Estimated by a model fitted to DFT

At the estimated HSE06 level, Ca on the Si sublattice paired with a single C atom replacing Si at nearest-neighbour distance in quartz (SiO2) (space group P3221) shows a pair binding energy (C_Si(0) + Ca_Si(-1) → C_Si–Ca_Si(-1)) of 1.54 eV.
At the ML-HSE06 level, a complex of one As atom in place of a host O atom and Ca at a site normally held by Zr at nearest-neighbour separation in monoclinic ZrO2 (space group P21/c) shows a binding energy (positive if they attract) (As_O(+3) + Ca_Zr(-2) → As_O–Ca_Zr(+1)) of 2.01 eV.
According to estimated HSE06, the Sn_Al-Ti_Al pair in wurtzite AlN (space group P63mc) has a pair binding energy at total charge +1 of 0.1 eV.
At the ML-estimated HSE06 level, the Ag_Ga-Na_Ga complex in In0.5Ga0.5As, with In and Ga in alternate (001) planes (the real alloy is mostly random) shows a binding energy (attraction positive) for Ag_Ga(-1) + Na_Ga(-1) → Ag_Ga–Na_Ga(-2) of 0.13 eV.
According to estimated HSE06, the 1NN complex of Nb occupying one Hf site with one Nb atom in place of a host Hf atom in baddeleyite-type HfO2 has a Fermi-level-dependent binding energy at the conduction band's bottom of -0.09 eV.
According to ML-HSE06, the Re_Ga-V_Ga pair in InGaZnO4 (space group P2/m) (an ordered alloy) has an association energy for Re_Ga(+3) + v_Ga(0) → Re_Ga–v_Ga(+3) of 1.6 eV.
According to ML-estimated HSE06, Fe at an Al site next to Hf on the Al site in alpha-Al2O3 (space group R-3c) has a complex binding energy, Fe_Al(-2) + Hf_Al(-1) → Fe_Al–Hf_Al(-3) of 0.83 eV.
At the ML-predicted HSE06 level, nitrogen substituting for silicon paired with a Fe_i interstitial in silicon shows a binding energy for E_F pinned at mid-gap of 1.15 eV.